Machine-learning estimates, not calculations

Compound; Method; Remark; Work of separation [J/m²]
V₃B₂(100) (P4/mbm)/HfSiO₄(110) (I4₁/amd); surrogate r2SCAN+rVV10; this method failed a lab check: work of separation; 1.79
C2/m Pt3Si(110) on P63/mmc Tm(0001); surrogate r2SCAN+rVV10; -; 4.68
NbSe₂(0001) (P6₃/mmc)/Ti(0001) (P6₃/mmc); surrogate r2SCAN+rVV10; -; 3.08
Cu₆Sn₅(001) (C2/c)/NaN₃(01-12) (R-3m); surrogate r2SCAN+rVV10; this method failed a lab check: work of separation; 0.53
NbB(001) (Cmcm)/NaMgAs(001) (P4/nmm); surrogate r2SCAN+rVV10; this method failed a lab check: work of separation; 1.37
Pnma CoB(001) on R-3c Al2O3(01-12); surrogate r2SCAN+rVV10; this method failed a lab check: work of separation; 1.66
AlTi₄N₃(0001) (P6₃/mmc)/Ga₂AsP(112) (P-4m2) [zincblende (110)]; surrogate r2SCAN+rVV10; this method failed a lab check: work of separation; 3.15
Pt₂B(0001) (P6₃/mmc)/Nb₃Au(100) (Pm-3n); surrogate r2SCAN+rVV10; -; 4.12
MgSc₂S₄(100) (Fd-3m)/ZnGeN₂(010) (Pna2₁); surrogate r2SCAN+rVV10; -; 1.34
Ti₃B₄(001) (Immm)/Ni₂In₃(10-10) (P-3m1); surrogate r2SCAN+rVV10; -; 3.46
CdSnAs₂(100) (I-42d)/TlInTe₂(211) (I4/mcm); surrogate r2SCAN+rVV10; -; 0.5
MoSi₂(001) (I4/mmm)/CoSi(100) (P2₁3); surrogate r2SCAN+rVV10; -; 3.93
Pm-3m YPt3(110) on Pm-3n Mo3Si(110); surrogate r2SCAN+rVV10; -; 5.46
ZrGe(010) (Pnma)/CuInSe₂(101) (I-42d); surrogate r2SCAN+rVV10; this method failed a lab check: work of separation; 1.56
Zn(0001)/orthorhombic perovskite-type LaGaO₃(100) interface; surrogate r2SCAN+rVV10; this method failed a lab check: a work of adhesion's change between two substrates; 0.82
P6/mmm NdGa2(0001) on Fd-3m LiGa(100); surrogate r2SCAN+rVV10; -; 1.91
Lu(10-11) (P6₃/mmc)/CuSe₂(001) (Pnnm); surrogate r2SCAN+rVV10; -; 4.09
Ag₂GeO₃(001) (P2₁2₁2₁)/Na₂HgO₂(110) (I4/mmm); surrogate r2SCAN+rVV10; -; 0.91
CdSnAs₂(101) (I-42d)/InGaSb₂(100) (P-4m2) [zincblende (110)]; surrogate r2SCAN+rVV10; -; 0.76
YB₆(110) (Pm-3m)/InP(110) (F-43m); surrogate r2SCAN+rVV10; this method failed a lab check: work of separation; 1.63
Co(10-10) (P6₃/mmc)/CsPbBr₃(010) (Pnma); surrogate r2SCAN+rVV10; this method failed a lab check: work of separation; 1.15
P63/mmc Ta2GaC(0001) on P4/mmm MnIr(101); surrogate r2SCAN+rVV10; -; 5.06
TiN(001)/MnP-type IrSi(011) interface; surrogate r2SCAN+rVV10; this method has passed no lab check, and failed one on pairs that react; 2.09
NiSb(0001) (P6₃/mmc)/Ru(0001) (P6₃/mmc); surrogate r2SCAN+rVV10; -; 3.84